ML-HSE06 with spin–orbit coupling gives the AlAsSb (Sb fraction 0.875)–In<sub>0.625</sub>Ga<sub>0.375</sub>As<sub>0.5</sub>P<sub>0.5</sub> heterointerface, coherently strained to (001)-oriented AlAs<sub>0.0625</sub>Sb<sub>0.9375</sub> (remark: this method failed a lab check) an electron barrier from the first layer into the second of -1.1 eV.
ML-HSE06 with spin–orbit coupling gives the MgS–AlAsP (P fraction 0.875) heterointerface, coherently strained to (110)-oriented InSb (remark: this method failed a lab check) an electron barrier from the first layer into the second of -0.7 eV.
ML-HSE06 with spin–orbit coupling predicts that the InGaSb (In fraction 0.4375)–AlAsSb (Sb fraction 0.5) heterointerface, coherently strained to (001)-oriented GaAs (remark: this method failed a lab check) has an electron barrier from the first layer into the second of 0.1 eV.
ML-HSE06 with spin–orbit coupling predicts that the Al<sub>0.4375</sub>Ga<sub>0.5625</sub>As<sub>0.4375</sub>P<sub>0.5625</sub>–Ge heterointerface, coherently strained to (110)-oriented ZnS (remark: this method failed a lab check) has an electron barrier from the first layer into the second of -0.1 eV.
ML-HSE06 with spin–orbit coupling predicts that In0.375Ga0.625As/ZnSe on GaAs(001) (remark: this method failed a lab check) has an electron barrier from the first layer into the second of 0.5 eV.
ML-HSE06 with spin–orbit coupling gives In0.3125Ga0.6875As/Al0.875Ga0.125Sb on InAs(001) (remark: this method failed a lab check) an electron barrier from the first layer into the second of 1.3 eV.
ML-HSE06 with spin–orbit coupling gives the Hg<sub>0.5</sub>Zn<sub>0.0625</sub>Cd<sub>0.4375</sub>Se<sub>0.4375</sub>Te<sub>0.5625</sub>–CdMgTe (Cd fraction 0.8125) heterointerface, coherently strained to (001)-oriented CdTe (remark: this method failed a lab check) an electron barrier from the first layer into the second of 1.0 eV.
ML-HSE06 with spin–orbit coupling gives In0.125Al0.5Ga0.375Sb/InAs on GaSb(001) (remark: this method failed a lab check) an electron barrier from the first layer into the second of -1.3 eV.
ML-HSE06 with spin–orbit coupling gives AlAs0.1875P0.8125/In0.125Al0.875P on GaAs(001) (remark: this method failed a lab check) an electron barrier from the first layer into the second of 0.0 eV.
ML-HSE06 with spin–orbit coupling predicts that the InAlN (In fraction 0.25)–AlGaN (Al fraction 0.8125) heterointerface, coherently strained to (10−10)-oriented GaN (remark: this method failed a lab check) has an electron barrier from the first layer into the second of 0.8 eV.
ML-HSE06 with spin–orbit coupling predicts that the Ge–In<sub>0.25</sub>Al<sub>0.125</sub>Ga<sub>0.625</sub>As heterointerface, coherently strained to (001)-oriented In<sub>0.0625</sub>Al<sub>0.9375</sub>As (remark: this method failed a lab check) has an electron barrier from the first layer into the second of -0.1 eV.
ML-HSE06 with spin–orbit coupling gives the Al<sub>0.9375</sub>Ga<sub>0.0625</sub>As<sub>0.9375</sub>P<sub>0.0625</sub>–InAsP (P fraction 0.375) heterointerface, coherently strained to (001)-oriented ZnSe (remark: this method failed a lab check) an electron barrier from the first layer into the second of -0.6 eV.
ML-HSE06 with spin–orbit coupling gives the AlGaAs (Al fraction 0.3125)–In<sub>0.3125</sub>Ga<sub>0.6875</sub>As<sub>0.3125</sub>P<sub>0.6875</sub> heterointerface, coherently strained to (110)-oriented GaAs (remark: this method failed a lab check) an electron barrier from the first layer into the second of -0.2 eV.
ML-HSE06 with spin–orbit coupling gives the InAsP (P fraction 0.8125)–In<sub>0.125</sub>Al<sub>0.125</sub>Ga<sub>0.75</sub>Sb heterointerface, coherently strained to (110)-oriented GaSb (remark: this method failed a lab check) an electron barrier from the first layer into the second of 0.8 eV.
ML-HSE06 with spin–orbit coupling predicts that the SiGe (Ge fraction 0.1875)–SiGe (Ge fraction 0.65625) heterointerface, coherently strained to (001)-oriented Ge (remark: this method failed a lab check) has an electron barrier from the first layer into the second of 0.4 eV.
ML-HSE06 with spin–orbit coupling gives the InP–GaAsP (P fraction 0.625) heterointerface, coherently strained to (001)-oriented Al<sub>0.3125</sub>In<sub>0.6875</sub>As (remark: this method failed a lab check) an electron barrier from the first layer into the second of 0.1 eV.
ML-HSE06 with spin–orbit coupling gives the Zn<sub>0.75</sub>Cd<sub>0.25</sub>Se<sub>0.4375</sub>Te<sub>0.5625</sub>–GaAsSb (Sb fraction 0.3125) heterointerface, coherently strained to (001)-oriented In<sub>0.5625</sub>Ga<sub>0.4375</sub>As (remark: this method failed a lab check) an electron barrier from the first layer into the second of -0.4 eV.
ML-HSE06 with spin–orbit coupling gives In0.75Ga0.25As0.0625P0.9375/In0.125Ga0.875As0.75Sb0.25 on AlAs0.375Sb0.625(001) (remark: this method failed a lab check) an electron barrier from the first layer into the second of -0.2 eV.
ML-HSE06 with spin–orbit coupling predicts that the GaAsP (P fraction 0.875)–GaSbP (P fraction 0.5) heterointerface, coherently strained to (001)-oriented In<sub>0.125</sub>Ga<sub>0.875</sub>P (remark: this method failed a lab check) has an electron barrier from the first layer into the second of -0.2 eV.
ML-HSE06 with spin–orbit coupling predicts that the ZnSeTe (Te fraction 0.125)–AlGaAs (Al fraction 0.5625) heterointerface, coherently strained to (001)-oriented GaAs (remark: this method failed a lab check) has an electron barrier from the first layer into the second of 0.3 eV.
ML-HSE06 with spin–orbit coupling predicts that the InAlAs (In fraction 0.625)–Cd<sub>0.125</sub>Mg<sub>0.875</sub>S<sub>0.75</sub>Te<sub>0.25</sub> heterointerface, coherently strained to (001)-oriented InP (remark: this method failed a lab check) has an electron barrier from the first layer into the second of 0.6 eV.
ML-HSE06 with spin–orbit coupling gives the ZnCdSe (Zn fraction 0.375)–AlAsSb (Sb fraction 0.5625) heterointerface, coherently strained to (001)-oriented InP (remark: this method failed a lab check) an electron barrier from the first layer into the second of 0.9 eV.
ML-HSE06 with spin–orbit coupling gives the InAlAs (In fraction 0.3125)–AlAs<sub>0.1875</sub>P<sub>0.25</sub>Sb<sub>0.5625</sub> heterointerface, coherently strained to (110)-oriented GaSb (remark: this method failed a lab check) an electron barrier from the first layer into the second of 0.4 eV.
ML-HSE06 with spin–orbit coupling gives the InGaAs (In fraction 0.75)–In<sub>0.4375</sub>Al<sub>0.125</sub>Ga<sub>0.4375</sub>As heterointerface, coherently strained to (001)-oriented InP (remark: this method failed a lab check) an electron barrier from the first layer into the second of 0.3 eV.